Source of all values: a machine-learned model estimating the named method's output, not calculations or measurements. Some random noise has been added.

The ML-r2SCAN value of the best-site segregation energy (interface minus semiconductor interior) for W on Ge(110) with the Zr_i defect at the interface (remark: an idealized interface) is -3.0 eV.
Density functional theory with ML-r2SCAN puts the segregation energy (minimum dopant energy over interface sites minus its energy within the semiconductor) for one N atom in an interstitial position sitting between the Pd2Ge film and the SiGe(001) surface (remark: an idealized interface) at -2.3 eV.
The ML-r2SCAN result for the dopant segregation energy (best interface site relative to the semiconductor interior, negative if the interface is preferred) of Ag at an interstitial site at the junction of Au and Ge(111) (remark: an idealized interface) is -1.1 eV.
ML-r2SCAN predicts the segregation energy (dopant energy at the best interface site minus that inside the semiconductor) for a single Li interstitial placed at the YGa2 (relaxed from COD 1523117)-on-Si(001) interface (remark: an idealized interface) to be -0.5 eV.
The ML-r2SCAN prediction for the segregation energy (energy change on moving the dopant from inside the semiconductor to its most stable interface site) of a substitutional Sb atom placed at the PdAs2-on-Si(001) interface (remark: an idealized interface) is -0.73 eV.
In ML-r2SCAN, the segregation energy (final minus initial energy as the dopant leaves the semiconductor interior for the best interface site) associated with one As atom in place of a host Si atom placed at the Bi (arsenic type)-on-Si(001) interface (remark: an idealized interface) is -0.53 eV.
Here the segregation energy (best interface site versus semiconductor bulk, negative values favour pile-up) for an interstitial H atom at an interface site in the TiSi2/SiGe(110) stack (remark: an idealized interface) is given by ML-r2SCAN as -1.5 eV.
The short answer is that the ML-r2SCAN dopant segregation energy (positive if the dopant prefers the semiconductor interior to every interface site) for the Sn_Si substitutional defect at an interface site in the NiGa/SiGe(001) stack (remark: an idealized interface) is 0.1 eV.
[ML-r2SCAN] The energy of segregation (dopant at the optimal interface site minus dopant in the semiconductor) for the Zn/Si(111) interface with substitutional Se on the Si site (remark: an idealized interface) is about -2.51 eV.
At the ML-r2SCAN level, the bulk-to-interface segregation energy for the Te_Ge substitutional defect at the interface that Ge(001) forms with Hf (remark: an idealized interface) is -2.2 eV.
Property: best-site segregation energy (interface minus semiconductor interior); system: Ti at an interstitial site located at the Si(111)/ErAu boundary (remark: an idealized interface); ML-r2SCAN value: -0.7 eV.
